Surrogate-model predictions for possibly hypothetical materials

Compound & Space group & Functional & Remark & Result \\
\hline
ScGa2AlO6 & Pna21, orthorhombic & ML-DFT (r2SCAN) & - & formation energy -2.83 eV/atom \\
a-Co47P45Mo8 & - & ML-DFT (r2SCAN) & a learned potential made the glass & mass density ρm 6.80 g/cm^3 \\
O-terminated diamond(110) contacted by Zr5Si3 & - & ML-r²SCAN with HSE06 band edges & this method failed a lab check & φBn 3.14 eV \\
Hf2ZrRu3 & P4/mmm, tetragonal & ML-DFT (r2SCAN) & - & predicted band gap Eg 0.00 eV \\
Tl(0001) on top of antifluorite-type Li2O(110) & - & ML-r²SCAN+rVV10 with HSE06 band edges & - & φBn 3.53 eV \\
Fe4AlSi3 & P4/mmm, tetragonal & ML-DFT (PBEsol) & - & formation energy -0.59 eV/atom \\
Sn4GeSbI & F222, orthorhombic & ML-hybrid DFT (HSE06) & - & ε∞ 16.4 \\
Ti5MoN6 & P-3m1, trigonal & ML-DFT (r2SCAN) & - & modulus of rigidity 182 GPa \\